# Approximate values from a learned model for real and hypothetical materials (not first-principles results)

| Compound | Symmetry | Case | Theory | Remark | Result |
|---|---|---|---|---|---|
| LuNi2Cu2Ti | Cmmm | - | ML-r²SCAN | - | ρ(300 K) 20.5 μΩ·cm |
| zinc pyroarsenate | P-1, no. 2 | - | ML-r²SCAN | - | hole effective mass mh* 4.1 m₀ |
| O6 Se2 Si1 | P2_1/c, no. 14 | - | ML-r2SCAN+D4 | - | modulus of rigidity 38.7 GPa |
| Re2 V1 | I4/mmm, no. 139 | (001) surface plane | ML-r²SCAN | - | work function Φ 3.97 eV |
| S3 Zn2 | Pna2_1, no. 33 | - | ML-r2SCAN and r2SCAN+rVV10 | - | static εr 8.5 |
| bilayer NbPt2Se2 | - | - | ML-r2SCAN+rVV10 | this method failed a lab check | work of adhesion 0.405 J/m² |
| C18H10BF2N3 | Cm, no. 8 | - | ML-r2SCAN+rVV10 | - | effective mass of electrons 3.7 m₀ |
| La0.5Bi0.5ScO3/SrSnO3 heterojunction, coherently strained to (001)-oriented KTaTe3 | - | - | an ML model of a dielectric-dependent hybrid + SOC | this method failed a lab check | conduction band discontinuity ΔEc (positive if higher in SrSnO3) -0.89 eV |
| HoHP4O12 | P21/c | - | ML-HSE06 | 4f levels left out | predicted bandgap 7.92 eV |
| H13C18O2F | Pm, no. 6 | - | ML-r2SCAN+rVV10 | - | hole effective mass mh* 4.7 m₀ |
| K1 Li1 Te1 | P4/nmm, no. 129 | interstitial Li (Li_i) diffusion, ion charge: 1, path: the easiest | ML-r2SCAN+rVV10 on a learned potential's paths | - | activation barrier for hopping 0.35 eV |
| Cl1 O7 Ru1 Ta2 | Cmmm, no. 65 | - | ML-r²SCAN | without LO-TO splitting | highest-frequency Γ mode without LO–TO splitting 916 cm⁻¹ |
| monolayer Bi2Se3 on Os(0001) | - | - | ML-r2SCAN+rVV10 with HSE06 band edges | this method failed a lab check | electron injection barrier -0.65 eV |
| amorphous Mg36Ge13S51 | - | - | ML-r2SCAN+rVV10 | a learned potential made the glass | mass density 2.85 g/cm3 |
| β-Al0.75In0.5Ga0.75O3/β-(In0.125Ga0.875)2O3 heterojunction, coherently strained to (010)-oriented β-Ga2O3 | - | - | an ML model of a dielectric-dependent hybrid + SOC | this method failed a lab check | conduction band discontinuity ΔEc (positive if higher in β-In0.25Ga1.75O3) -0.19 eV |
| La2 O7 Sb1 Y1 | Imma, no. 74 | - | ML-r²SCAN | - | static εr 20.4 |